Estimated by a model fitted to DFT

[ML-estimated r²SCAN+rVV10] Rh(111) on ScN(001) (rock salt structure) (remark: this method failed its lab check): separation work = 2.46 J/m2
[ML-estimated r²SCAN+rVV10] P6/mmm MgB2(10-10) on P-3m1 MgO2H2(0001) (remark: this method failed a lab check: work of separation): ideal work of separation (W_sep) = 0.56 J/m2
[ML-estimated r²SCAN+rVV10] Fd-3m YRh2(111) on Fd-3m LaRh2(111): ideal work of separation (W_sep) = 4.11 J/m2
[ML-estimated r²SCAN+rVV10] P6_3/mmc Ti(0001) on a P6_222 TaGe2(10-11) substrate: ideal work of separation (W_sep) = 4.01 J/m2
[ML-estimated r²SCAN+rVV10] Cmcm BaZnOS(010) on a Pa-3 RuS2(100) substrate: ideal work of separation (W_sep) = 0.82 J/m2
[ML-estimated r²SCAN+rVV10] I4/mmm Gd2BiO2(103) on a Fm-3m CaF2(110) substrate (remark: this method failed a lab check: work of separation): ideal work of separation (W_sep) = 0.86 J/m2
[ML-estimated r²SCAN+rVV10] Pm-3m RuAl(100) on a Fm-3m LuS(100) substrate: ideal work of separation (W_sep) = 3.35 J/m2
[ML-estimated r²SCAN+rVV10] Pm-3m TmMg(110) on a P4/nmm PaAs2(001) substrate: ideal work of separation (W_sep) = 2.21 J/m2
[ML-estimated r²SCAN+rVV10] I4_1md NbP(101) on a P3_121 IrGe4(10-11) substrate: ideal work of separation (W_sep) = 2.54 J/m2
[ML-estimated r²SCAN+rVV10] F-43m GaAs(111)A on a Fm-3m Cs2TeBr6(111) substrate: ideal work of separation (W_sep) = 0.4 J/m2
[ML-estimated r²SCAN+rVV10] Pbcn Mo2C(010) on a Pm-3m TbHg(111) substrate: ideal work of separation (W_sep) = 3.67 J/m2
[ML-estimated r²SCAN+rVV10] F-43m CdS(110) on an I-42d CdSnAs2(110) substrate: ideal work of separation (W_sep) = 1.13 J/m2
[ML-estimated r²SCAN+rVV10] Pm-3m Ti3InN(100) on a Pm-3m KZnF3(110) substrate (remark: this method failed a lab check: work of separation): ideal work of separation (W_sep) = 1.41 J/m2
[ML-estimated r²SCAN+rVV10] Ag(001) deposited on VN(110) (rock salt type) (remark: this method has passed no lab check, and failed one on pairs that react): separation work = 1.97 J/m2
[ML-estimated r²SCAN+rVV10] P3_221 SiO2(10-10) on a R-3 MgTiO3(01-12) substrate: ideal work of separation (W_sep) = 3.85 J/m2
[ML-estimated r²SCAN+rVV10] Ru(0001) deposited on OsB2(210) (ruthenium diboride type) (remark: this method has passed no lab check, and failed one on pairs that react): separation work = 4.26 J/m2
[ML-estimated r²SCAN+rVV10] P4/mmm TiAlN2(001) [rock salt (100)] on a Pnma NiGe(101) substrate: ideal work of separation (W_sep) = 2.54 J/m2
[ML-estimated r²SCAN+rVV10] F-43m CdSe(100) on a Fm-3m MgSe(100) substrate: ideal work of separation (W_sep) = 0.38 J/m2
[ML-estimated r²SCAN+rVV10] I4/mmm MoSi2(001) on a P4/mbm Nb3Si2(100) substrate: ideal work of separation (W_sep) = 3.74 J/m2
[ML-estimated r²SCAN+rVV10] Fm-3m MgS(100) on Pmn21 Cu2ZnSiS4(010): ideal work of separation (W_sep) = 0.36 J/m2
[ML-estimated r²SCAN+rVV10] I4/mmm Pt2Si(101) on a P2_1/m V2O5(001) substrate (remark: this method failed a lab check: work of separation): ideal work of separation (W_sep) = 0.78 J/m2
[ML-estimated r²SCAN+rVV10] Cmcm TiSi2(010) on a R-3m RbNdO2(10-14) substrate (remark: this method failed a lab check: work of separation): ideal work of separation (W_sep) = 1.08 J/m2
[ML-estimated r²SCAN+rVV10] Mg(0001) deposited on TaN-terminated Ta2N(−12−11) (ε-Fe2N type) (remark: this method has passed no lab check, and failed one on pairs that react): separation work = 2.54 J/m2
[ML-estimated r²SCAN+rVV10] F-43m GaSb(110) on an I4_1/amd ZrSiO4(100) substrate: ideal work of separation (W_sep) = 0.67 J/m2
[ML-estimated r²SCAN+rVV10] Fd-3m Fe3O4(100) on a P6/mmm LaGa2(10-12) substrate: ideal work of separation (W_sep) = 1.84 J/m2
[ML-estimated r²SCAN+rVV10] F-43m YPtSb(110) on a R-3m RbTmS2(10-11) substrate: ideal work of separation (W_sep) = 0.98 J/m2
[ML-estimated r²SCAN+rVV10] Fm-3m Co2MnAl(111) on an I4_122 CdAs2(100) substrate (remark: this method failed a lab check: work of separation): ideal work of separation (W_sep) = 2.48 J/m2
[ML-estimated r²SCAN+rVV10] Fm-3m Ag(100) on a P4_12_12 Ti5Si4(001) substrate: ideal work of separation (W_sep) = 2.48 J/m2
[ML-estimated r²SCAN+rVV10] P6_3/mmc Zr2InN(0001) on a Pm-3m CoAl(110) substrate: ideal work of separation (W_sep) = 4.33 J/m2
[ML-estimated r²SCAN+rVV10] Pnnm RuP2(010) on a Pnma CaSnO3(001) substrate: ideal work of separation (W_sep) = 1.53 J/m2
[ML-estimated r²SCAN+rVV10] P-3m1 La2O2S(0001) on Pm-3m BaZrO3(100): ideal work of separation (W_sep) = 1.27 J/m2
[ML-estimated r²SCAN+rVV10] Cmcm ScGe(111) on a Fm-3m TbTe(100) substrate: ideal work of separation (W_sep) = 1.05 J/m2